{"compound": "MnSnF4", "space_group": "Cmc21", "system": "(010) face", "method": "ML-r²SCAN+U", "ionisation energy [eV]": 6.25}
{"compound": "Ga4As2O9", "space_group": "P321", "method": "ML-r²SCAN+U", "bulk modulus B0 [GPa]": 73}
{"compound": "a-Si0.54La0.46O0.73N0.7", "method": "ML-r²SCAN+rVV10", "remark": "a learned potential made the glass", "density (d) [g/cm^3]": 4.83}
{"compound": "In5Ga7", "space_group": "P-62m", "method": "ML-r²SCAN", "bulk modulus B0 [GPa]": 48.6}